At the ML-r2SCAN level, CoAsF5 (space group C2/c) shows a vibrational free energy at 200 K of 32.2 meV/atom.
According to ML-r2SCAN, ordered Ba1.2Ca1.8Ni2 (space group Pm) has a vibrational free energy at 200 K of -14.1 meV/atom.
At the ML-r2SCAN+U level, YBeVF8 (yttrium beryllium vanadium fluoride) (space group R3c) shows a vibrational free energy at 200 K of 45.4 meV/atom.
According to ML-r2SCAN, Hg2IrO6 (space group P63mc) has a vibrational free energy at 200 K of 37.9 meV/atom.
According to ML-r2SCAN, TaMg3 intermetallic (space group Pmmn) has a vibrational free energy at 200 K of 17.4 meV/atom.
According to ML-r2SCAN, MgInCr4S8 (magnesium indium chromium sulfide) (space group F-43m) has a vibrational free energy at 200 K of 29.3 meV/atom.
At the ML-r2SCAN level, Li6Sn2O7 (space group P-1) shows a vibrational free energy at 200 K of 63.8 meV/atom.
At the ML-r2SCAN level, CaZn2GaSe4 (calcium zinc gallium selenide) (space group I-42m) shows a vibrational free energy at 200 K of -5.3 meV/atom.
At the ML-r2SCAN level, Ba7Sc(BSe3)6 (space group R-3) shows a vibrational free energy at 200 K of 6.8 meV/atom.
According to ML-r2SCAN, CaSi2Se5 (space group Pbam) has a vibrational free energy at 200 K of 10.2 meV/atom.
At the ML-r2SCAN+U level, Na2CaO2 (sodium calcium oxide) (space group Cmc2_1) shows a vibrational free energy at 200 K of 36.8 meV/atom.
According to ML-r2SCAN, Ca2ScGaS5 (calcium scandium gallium sulfide) (space group Cmc2_1) has a vibrational free energy at 200 K of 21.3 meV/atom.
According to ML-r2SCAN, MgCu2WO6 (space group C2/c) has a vibrational free energy at 200 K of 56.8 meV/atom.
According to ML-r2SCAN, Na4LiMn3SnSe4S6 (space group P-1) has a vibrational free energy at 200 K of 8.7 meV/atom.
At the ML-r2SCAN level, Ti2In5 intermetallic (space group P4/mbm) shows a vibrational free energy at 200 K of -4.6 meV/atom.
At the ML-r2SCAN level, Ni2TeS (space group Pnma) shows a vibrational free energy at 200 K of 11.1 meV/atom.